Output of a DFT surrogate (not first-principles results)

- TmZr3C4 (#13): ML-r2SCAN meta-GGA crystal binding energy relative to isolated atoms 7.29 eV per atom
- Cs6Y3Sc3Te4S8 (Pca21): ML-r2SCAN+rVV10 crystal binding energy relative to isolated atoms 4.60 eV per atom
- CsHSi2O5 (#62): ML-r2SCAN meta-GGA crystal binding energy relative to isolated atoms 5.52 eV per atom
- CaAcTcN4 (P21/m): ML-r2SCAN meta-GGA crystal binding energy relative to isolated atoms 5.39 eV per atom
- Pt2In5 (#15): ML-r2SCAN meta-GGA crystal binding energy relative to isolated atoms 3.78 eV per atom
- Tl2SnS4 (#14): ML-r2SCAN+rVV10 crystal binding energy relative to isolated atoms 3.34 eV per atom
- Ba2SnGeN (#11): ML-r2SCAN+rVV10 crystal binding energy relative to isolated atoms 4.14 eV per atom
- CaAl9Sn5 (#143): ML-r2SCAN meta-GGA crystal binding energy relative to isolated atoms 3.36 eV per atom
- Sr2AlCu (#123): ML-r2SCAN meta-GGA crystal binding energy relative to isolated atoms 2.80 eV per atom
- Sc5AgAl2 (#140): ML-r2SCAN meta-GGA crystal binding energy relative to isolated atoms 4.04 eV per atom
- P2BaAu4 (Immm): ML-r2SCAN meta-GGA crystal binding energy relative to isolated atoms 3.68 eV per atom
- Al7GaCu12Ni7Ir7 (#22): ML-r2SCAN meta-GGA crystal binding energy relative to isolated atoms 4.97 eV per atom
- BaSr2Zr2O7 (#44): ML-r2SCAN meta-GGA crystal binding energy relative to isolated atoms 6.55 eV per atom
- RaGa2O4 (#5): ML-r2SCAN meta-GGA crystal binding energy relative to isolated atoms 5.00 eV per atom
- Au3NiIn3Ge2 (#189): ML-r2SCAN meta-GGA crystal binding energy relative to isolated atoms 3.35 eV per atom
- Ge13H12F3N5 (#2): ML-r2SCAN+rVV10 crystal binding energy relative to isolated atoms 3.66 eV per atom
- Ca2MoCd3P4 (#115): ML-r2SCAN meta-GGA crystal binding energy relative to isolated atoms 3.19 eV per atom
- CaTl2F8 (#124): ML-r2SCAN meta-GGA crystal binding energy relative to isolated atoms 3.72 eV per atom
- V14WRu (#123): ML-r2SCAN meta-GGA crystal binding energy relative to isolated atoms 5.06 eV per atom
- Gd8CoLu7O24 (#2): ML-r2SCAN meta-GGA crystal binding energy relative to isolated atoms 7.00 eV per atom
- Ca2La2Sn6Pd3 (Pm-3m): ML-r2SCAN+rVV10 crystal binding energy relative to isolated atoms 4.41 eV per atom
- K5Tl6CO3F13 (P21): ML-r2SCAN meta-GGA crystal binding energy relative to isolated atoms 3.72 eV per atom
- SmNiGe (Pnma): ML-r2SCAN meta-GGA crystal binding energy relative to isolated atoms 4.95 eV per atom
- Be3La3Pt2Ge (#189): ML-r2SCAN meta-GGA crystal binding energy relative to isolated atoms 4.91 eV per atom